| Compound | Method | Remark | Unrelaxed Wad [J/m^2] |
|---|---|---|---|
| CdV on amorphous SiO2 | ML-DFT (r2SCAN) | a learned potential made the glass | 0.21 |
| a-ZrO2 with a Rh3Hf metal gate | ML-DFT (r2SCAN) | a learned potential made the glass | 2.61 |
| a-ZrO2 with a crystalline HfZrN2 metal gate | ML-DFT (r2SCAN) | a learned potential made the glass | 2.41 |
| Ti3Cd on amorphous HfO2 | ML-DFT (r2SCAN) | a learned potential made the glass | 2.94 |
| a-HfSiO4 with an Os3Ca metal gate | ML-DFT (r2SCAN) | a learned potential made the glass | 1.80 |
| a-Al2O3 with a crystalline Mo3ZrN4 metal gate | ML-DFT (r2SCAN) | a learned potential made the glass | 1.65 |
| a-Al2O3 with a Rh3Nb metal gate | ML-DFT (r2SCAN) | a learned potential made the glass | 1.72 |
| a-Al2O3 with an AlPd metal gate | ML-DFT (r2SCAN) | a learned potential made the glass | 1.39 |
| a-HfSiO4 with a MgW metal gate | ML-DFT (r2SCAN) | a learned potential made the glass | 1.45 |
| a-HfO2 with a largely disordered AgOs metal gate | ML-DFT (r2SCAN) | a learned potential made the glass | 1.05 |
| a-ZrO2 with a crystalline WZr metal gate | ML-DFT (r2SCAN) | a learned potential made the glass | 4.07 |
| a-ZrO2 with a SiZr metal gate | ML-DFT (r2SCAN) | a learned potential made the glass | 2.50 |